ML-r²SCAN gives monoclinic BaSrTaN3 (C2/c) a mh of 1.63 mₑ.